# Estimates from a network trained on simulations for real and hypothetical materials

Within ML-DFT-r2SCAN, ZnPt₃O₄ in Cmmm is found to have a bulk modulus K of 199 GPa.

Sr₃MnNb₂O₉ in P3̄m1 was studied in ML-r2SCAN+U, where its effective mass of electrons equals 0.91 m₀.

a-La₂O₃–Ta₂O₅–HfO₂ (70.4 mol% La₂O₃, 14.8 mol% Ta₂O₅, 14.8 mol% HfO₂) was studied in ML-r2SCAN+rVV10 (remark: a learned potential made the glass), where its ρ equals 6.86 g/cm^3.

Within ML-HSE06+SOC, the interface of InGaAs (In fraction 0.3125) with Ge, pseudomorphic on Al₀.₆₂₅Ga₀.₃₇₅P(001) (remark: this method failed a lab check) is found to have a barrier height for holes going from In₀.₃₁₂₅Ga₀.₆₈₇₅As to Ge of -0.47 eV.